cubic YB12(110) deposited on triclinic HfZrO4(001) [baddeleyite (001)], lattice match 2 by ML-r2SCAN+rVV10 (remark: this method failed a lab check) → work of separation 2.25 J m-2
monoclinic Ta2Te3(20-1) deposited on cubic LaAlO3(110) by ML-r2SCAN+rVV10 (remark: this method failed a lab check) → work of separation 0.36 J m-2
cubic KCl(100) deposited on monoclinic Ba2ZnO3(001) by ML-r2SCAN+rVV10 (remark: this method failed a lab check) → work of separation 0.47 J m-2
loellingite FeAs2(010) deposited on rhombohedral KNdS2(10-14) by ML-r2SCAN+rVV10 (remark: this method failed a lab check) → work of separation 0.45 J m-2
hexagonal Ta2AlC(0001) deposited on rhombohedral GeTe(11-20) by ML-r2SCAN+rVV10 (remark: this method failed a lab check) → work of separation 2.96 J m-2
orthorhombic GeSe(100) deposited on triclinic HfZrO4(101) [baddeleyite (-101)] by ML-r2SCAN+rVV10 (remark: this method failed a lab check) → work of separation 0.72 J m-2
P63/mmc Pm(0001) on Pm-3m MgAu(110) by ML-r2SCAN+rVV10 (remark: this method failed a lab check) → work of separation 2.27 J m-2
Pm-3m BaSnO3(100) on P-3m1 SrMg2N2(0001) by ML-r2SCAN+rVV10 (remark: this method failed a lab check) → work of separation 2.45 J m-2
P3121 BaZnO2(0001) on F-43m BP(110) by ML-r2SCAN+rVV10 (remark: this method failed a lab check) → work of separation 1.69 J m-2
Fm-3m LaSe(100) on F-43m SiC(110) by ML-r2SCAN+rVV10 (remark: this method failed a lab check) → work of separation 1.98 J m-2
cubic Ge(111) deposited on trigonal CaO2H2(0001) by ML-r2SCAN+rVV10 (remark: this method failed a lab check) → work of separation 0.29 J m-2
Fm-3m MgO(100) on I41/amd CaCrO4(101) by ML-r2SCAN+rVV10 (remark: this method failed a lab check) → work of separation 0.64 J m-2
rhombohedral Ba2PCl(0001) deposited on tetragonal CuGaSe2(101) by ML-r2SCAN+rVV10 (remark: this method failed a lab check) → work of separation 0.51 J m-2
rhombohedral Bi2Te2Se(0001) deposited on orthorhombic Ag2SO4(011) by ML-r2SCAN+rVV10 (remark: this method failed a lab check) → work of separation 0.48 J m-2
Fm-3m YN(100) on Fd-3m Si(111), fit 2 by ML-r2SCAN+rVV10 (remark: this method failed a lab check) → work of separation 1.83 J m-2
half-Heusler YPtSb(110) deposited on tetragonal Li2CN2(101) by ML-r2SCAN+rVV10 (remark: this method failed a lab check) → work of separation 0.70 J m-2